Every entry in this file is a machine-learned estimate of what the listed functional would return, not a calculated or measured result. Some random noise has been added.

Applied to the interface between Re(0001) and MgWO4(-111) (wolframite structure) containing 9.7 H atoms per square nanometre (remark: not checked against measurements), surrogate r2SCAN gives the relaxed film-substrate work of separation as about 0.2 J/m2.
When the Sb(0001)-on-Re-ended ReB2(0001) (rhenium diboride structure) interface carrying 1.4e15 C atoms per square centimetre (remark: not checked against measurements) is treated with surrogate r2SCAN, the relaxed work of separation (impurity left on the energetically preferred surface) is 0.45 J/m2.
Applied to Ag(111) on Nb2O5(111) (B-type pentoxide structure) with C at 0.14 monolayer coverage trapped beneath the film (remark: not checked against measurements), surrogate r2SCAN gives the film-substrate work of separation (including relaxation, with the impurity remaining on the surface where it is more stable) as 0.5 J/m².
In the case of the Cu(111)-on-Al2O3(11-20) (corundum structure) interface carrying Cl at an areal density of 3.7 nm^-2 (remark: not checked against measurements), the work of separation (relaxed, with the impurity staying on whichever surface gives the lower energy) from surrogate r2SCAN is 0.10 J/m2.
This section concerns Ru(0001) on Zr-ended orthorhombic perovskite-type CaZrO3(010) with an amount of H equivalent to 1/2 ML trapped beneath the film (remark: not checked against measurements), whose relaxed work of separation (impurity left on the energetically preferred surface) in surrogate r2SCAN is about 0.6 J/m2.
The surrogate r2SCAN+rVV10 result for the relaxed separation energy per unit area of an interface holding a sheet density of 1.0e15 Cl atoms per cm² between NiAl(110) and C40-type VSi2(11-21) (remark: this method has passed no lab check, and failed one on pairs that react) is 0.92 J/m².
Based on surrogate r2SCAN+rVV10, the relaxed work of separation (impurity left on the energetically preferred surface) for Sn(100) in contact with B-ended ZrB2(0001) (aluminium diboride structure) across an interface containing 5.3e14 atoms/cm² of Mg (remark: this method has passed no lab check, and failed one on pairs that react) is estimated at about 1.79 J/m².
When TiN(001) bonded to Ti-ended Ti3AlC2(0001) (312 MAX structure) with 13.3 atoms/nm² of C in between (remark: not checked against measurements) is treated with surrogate r2SCAN, the relaxed separation work is 1.2 J/m2.
Surrogate r2SCAN+rVV10 puts the relaxed film-substrate work of separation for the Ga(010)/TiSi(001) (FeB structure) junction incorporating O at 2.5 atoms per nm² (remark: this method has passed no lab check, and failed one on pairs that react) at 1.67 J/m².
The predicted work of separation for an interface holding 12.1 atoms/nm² of B between Cd(0001) and ZrO2(111) (baddeleyite structure) (remark: this method failed a lab check: a work of adhesion's change between two substrates), using surrogate r2SCAN+rVV10, is 0.72 J/m².
With exchange and correlation described by surrogate r2SCAN, the relaxed work of separation for the Na(110)/Ti-ended Ti5Si3(10-11) (Mn5Si3 structure) boundary decorated with O at 0.40 monolayer coverage (remark: not checked against measurements) is about 0.71 J/m².
The short answer is that the surrogate r2SCAN work of adhesion (energy per area to part the interface into relaxed surfaces, leaving the impurity where the energy is lower) for the interface between Cu(111) and rock salt-type LiF(110) containing a sheet density of 6.3e14 N atoms per cm² (remark: not checked against measurements) is about 0.0 J/m².
Applied to a film of Sn(100) on tugarinovite-type MoO2(-101) with N at a coverage of 0.42 ML at the interface (remark: this method has passed no lab check, and failed one on pairs that react), surrogate r2SCAN+rVV10 gives the work of separation (relaxed separated slabs minus the joined interface, per unit area, with the impurity on its preferred side) as 0.4 J/m2.
Within surrogate r2SCAN+rVV10, the relaxed separation energy per unit area for the Co(0001)/monoclinic tungsten trioxide-type WO3(001) boundary decorated with 12.9 atoms of F per square nanometre (remark: this method failed a lab check: a work of adhesion's change between two substrates) comes to about 0.5 J/m².
We report the surrogate r2SCAN+rVV10 relaxed work of separation for a layer of Au(111) on a substrate of ZrO2(001) (baddeleyite structure) with 6.2 atoms of N per square nanometre sandwiched between them (remark: this method failed a lab check: a work of adhesion's change between two substrates) as about 0.3 J/m2.
Within the surrogate r2SCAN approximation, the relaxed separation energy per unit area for the interface between Os(0001) and C-ended WC(0001) (tungsten carbide structure) containing a sheet density of 1.3e15 O atoms per cm² (remark: not checked against measurements) takes the value about 0.5 J/m2.
The table lists the surrogate r2SCAN relaxed work of separation for the Nb(110)-on-Pb-ended tetragonal perovskite-type PbTiO3(100) interface carrying an amount of O equivalent to 1/3 ML (remark: not checked against measurements) as about 0.45 J/m².
The entry for the K(110)/Ta-ended TaN(0001) (tungsten carbide structure) boundary decorated with 10.9 O atoms per square nanometre (remark: this method has passed no lab check, and failed one on pairs that react) records the surrogate r2SCAN+rVV10 relaxed separation work (lower of the values for leaving the impurity on the film or on the substrate) as about 1.2 J/m².
